Neural-network predictions (not calculations):

Calculations on BaSr2MnO4 (Cmcm) with ML-r2SCAN+rVV10 yield a bulk modulus of 90 GPa. With ML-r2SCAN+rVV10, we obtain for single-layer HfS2/Rh(110) a unrelaxed work of separation of 2.1 J/m². Calculations on KFe(AsO4)F (Cmc21) with ML-r2SCAN+U yield a mean electron mass of 16 electron masses. With ML-r2SCAN with hybrid band edges, we obtain for Hf0.6B0.4O1.8/4H-SiC (remark: a learned potential made the glass; this method failed a lab check) an electron barrier of 1.4 eV. Calculations on Ga2Al4O9 (C2/m) with ML-r²SCAN yield an estimated band gap of 4.4 eV. With ML-r²SCAN, we obtain for the (021) facet of Nd2Mo3O12 (C2/c) a surface energy of 0.6 J/m². Calculations on LaPtY (P-6m2) with ML-HSE yield an estimated band gap of 0.0 eV. Calculations on Ca3Mg3V7P4O32 (P1) with ML-r2SCAN+U yield a shear modulus of 53 GPa.